These calculated values have been blurred a little, so none is exact.

Our approximate DFT-r2SCAN estimate of the impurity segregation energy (interface minus bulk Si0.5Ge0.5) for tellurium substituted for germanium or silicon at the interface of Si0.5Ge0.5 grown on Si(111) (incorporated dose: 0.65x10^14 at/cm2) (remark: the alloy is an ordered stand-in) is about 0.08 eV.
Note that the approximate DFT-HSE06 complex binding energy for (N(O)-Sn(Hf))⁻ from N(O)⁻ + Sn(Hf)⁰ (isolated defects minus complex) for the Sn(Hf)-N(O) complex in monoclinic hafnium(IV) oxide is 0.1 eV.
We report the approximate DFT-HSE06 impurity segregation energy (interface minus bulk Si0.75Ge0.25) for interstitial hydrogen at the interface of Si0.75Ge0.25 grown on (110)-oriented silicon (incorporated dose: 1.19x10^14 at/cm2) (remark: the alloy is an ordered stand-in) as about 0.0 eV.
With exchange and correlation described by approximate DFT-HSE06, the complex binding energy for Fermi energy at the valence band edge (isolated defects minus complex) for the O(i)-Li(i) complex in elemental silicon is 0.39 eV.
Approximate DFT-HSE06 migration barrier in all three dimensions for migration of the Pd interstitial in rhombohedral lanthanum aluminium oxide (charge state +2): about 3.4 eV.
The approximate DFT-r2SCAN prediction for the diffusion activation energy of diffusion of the Sn(Ti)-V(Ti) complex in hcp titanium is about 2.7 eV.
Question: For Si on Zr's site next to Ti on Zr's site in monoclinic ZrO2 (P21/c) (remark: the host may rearrange around Si_Zr–Ti_Zr(+2)), what is the transition level ε(2+/+) measured from the VBM in approximate PBE0? Answer: 1.09 eV.
